Machine-learning estimates, not calculations

Q: What does ML-HSE06 give for the Hf-on-Si substitution immediately neighbouring Pd occupying one C site in 3C-SiC in F-43m?
A: The pair binding energy (Hf_Si(0) + Pd_C(+2) → Hf_Si–Pd_C(+2)) is 0.56 eV.

Q: What does estimated HSE06 give for the H_i-Hf_i complex in HfZrO4 in Pc (an ordered alloy)?
A: The binding energy (positive if they attract) (H_i(+1) + Hf_i(+2) → H_i–Hf_i(+3)) is 0.83 eV.

Q: What does estimated HSE06 give for a complex of substitutional I on the O sublattice and substitutional Sr on the Mg sublattice in MgO in Fm-3m?
A: The pair binding energy at total charge +2 is 0.41 eV.

Q: What does surrogate HSE06 give for the F_O-Sc_Si pair in α-quartz SiO2?
A: The pair binding energy (F_O(+1) + Sc_Si(0) → F_O–Sc_Si(+1)) is 1.55 eV.

Task: estimate the estimated HSE06 result for a nearest-neighbor pair of Zr at a Ga site and Be in place of one Ga atom in zinc-blende GaAs in F-43m.
Answer: charge-conserving binding energy for Be_Ga(-1) + Zr_Ga(+1) → Be_Ga–Zr_Ga(0) 0.31 eV

Task: estimate the estimated HSE06 result for Y at a Ga site paired with the In vacancy in CuAu-I ordered InGaAs2 in P-4m2 (an ordered alloy).
Answer: fixed-charge binding energy (q = -1) 0.39 eV

Q: What does surrogate HSE06 give for a complex of vanadium in an interstitial position and a Fe-on-Al substitution in α-aluminum(III) oxide?
A: The pair binding energy (isolated defects minus complex) for (Fe_Al-vanadium_i)^1- from Fe_Al^1- + vanadium_i^0 is 1.52 eV.

Task: estimate the ML-predicted HSE06 result for Be on the Zr site beside a Be_Si substitution in zircon-type ZrSiO4.
Answer: binding energy (positive if they attract) (Be_Si(0) + Be_Zr(+1) → Be_Si–Be_Zr(+1)) 1.64 eV